Estimates for ideal, clean interfaces

crystal & theory & remark & work of separation [J/m²] \\
\hline
P63/mmc Cd(0001) on I4/mcm Fe2B(101) & ML-predicted r2SCAN+rVV10 & - & 1.86 \\
PbS(111) [Fm-3m] on top of SrTa2O6(101) [Pnma] & ML-predicted r2SCAN+rVV10 & - & 1 \\
R3m MoS2(0001) on C2/c ZnSiO3(100) & ML-predicted r2SCAN+rVV10 & - & 0.5 \\
HfB2(10-11) [P6/mmm] on top of NbRu(101) [P4/mmm] & ML-predicted r2SCAN+rVV10 & - & 5.22 \\
Zr2Ni(110) [I4/mcm] on top of Pd3S(001) [Cmcm] & ML-predicted r2SCAN+rVV10 & - & 4.52 \\
Fm-3m CdF2(110) on Cmc21 HfGeTe4(010) & ML-predicted r2SCAN+rVV10 & - & 0.32 \\
C2/m TaSb2(10-1) on Im-3m Nb(110) & ML-predicted r2SCAN+rVV10 & - & 2.38 \\
Mo3Ge(111) [Pm-3n] on top of SrF2(111) [Fm-3m] & ML-predicted r2SCAN+rVV10 & this method failed a lab check: work of separation & 1.42 \\
K(110)–N-terminated TaN(0001) (tungsten carbide type) interface & ML-predicted r2SCAN+rVV10 & this method has passed no lab check, and failed one on pairs that react & 2.01 \\
C2 Ni5Ge3(110) on Fm-3m Ir2P(110) & ML-predicted r2SCAN+rVV10 & - & 3.22 \\
MoO2(010) [P2_1/c] on top of Dy(0001) [P6_3/mmc] & ML-predicted r2SCAN+rVV10 & - & 3.75 \\
IrO2(110) [P4_2/mnm] on top of SnS(100) [Pnma] & ML-predicted r2SCAN+rVV10 & this method failed a lab check: work of separation & 1.47 \\